Machine-learning estimates for real and hypothetical materials

[ML-r2SCAN] a-Fe47B25Hf28 (remark: a learned potential made the glass; the modulus is about 15% above a fully relaxed glass's): elastic modulus = 152 GPa
[ML-r²SCAN+rVV10] amorphous Al62Ge38 oxide (remark: a learned potential made the glass): elastic modulus = 123 GPa
[ML-r²SCAN+rVV10] amorphous N51La49 oxide (remark: a learned potential made the glass): elastic modulus = 56 GPa
[ML-r²SCAN+rVV10] non-crystalline 52SiO2–48ZnO (mol%) (remark: a learned potential made the glass): elastic modulus = 71 GPa